Estimated by a model fitted to DFT

Compound & Method & Remark & Work of separation [J/m²] \\
\hline
Nb5Te4(100)/KAlF4(001) interface & ML-r2SCAN+rVV10 & this method failed a lab check: work of separation & 0.1 \\
ZrTe3(001)/ZrW2(100) interface & ML-r2SCAN+rVV10 & - & 2.4 \\
MnIr(112)/Co2FeAl(111) interface & ML-r2SCAN+rVV10 & - & 4.4 \\
La10Si8O3(10-10)/MoSi2(001) interface & ML-r2SCAN+rVV10 & - & 2.3 \\
Ru(10-10)/TiB(101) interface & ML-r2SCAN+rVV10 & - & 5.2 \\
Fe3Al2Si4(010)/TiSi(001) interface & ML-r2SCAN+rVV10 & - & 2.6 \\
Zr2Ni(101)/PrOI(001) interface & ML-r2SCAN+rVV10 & this method failed a lab check: work of separation & 0.5 \\
V2C(111) with a Pb(001) overlayer & ML-r2SCAN+rVV10 & this method has passed no lab check, and failed one on pairs that react & 2 \\
Sn(110)/Nb2C(201) interface & ML-r2SCAN+rVV10 & - & 2.9 \\
LaZn(110)/CaSc2O4(100) interface & ML-r2SCAN+rVV10 & this method failed a lab check: work of separation & 1.3 \\
ScPt3(110)/SrHg(111) interface & ML-r2SCAN+rVV10 & - & 2.9 \\
Pnma PtGe(011) on P63/mmc Cr2AlC(0001) & ML-r2SCAN+rVV10 & - & 3.2 \\